Hf2Mn2Fe (space group P4/mbm, #127)
functional: ML-DFT (r2SCAN)
lowest plasmon: 17.0 eV

Ca6MgZn5 (space group Cmmm, #65)
functional: ML-DFT (r2SCAN)
lowest plasmon: 10.6 eV

Ag2ZnSbS4 (space group I-4)
functional: ML-DFT (r2SCAN)
lowest plasmon: 10.0 eV

ScNiAl2 (space group Cmcm)
functional: ML-DFT (r2SCAN)
lowest plasmon: 15.6 eV

Ba4Sr8O9F3 (space group I4mm, #107)
functional: ML-DFT (r2SCAN)
lowest plasmon: 1.3 eV

TaIrAu (space group I4mm, #107)
functional: ML-DFT (r2SCAN)
lowest plasmon: 13.3 eV

ordered ScSb0.25As0.5P0.25 (space group P2/m, #10)
functional: ML-r2SCAN+rVV10
lowest plasmon: 17.1 eV

Ta5Ti5Co2 (space group C2/m, #12)
functional: ML-DFT (r2SCAN)
lowest plasmon: 19.3 eV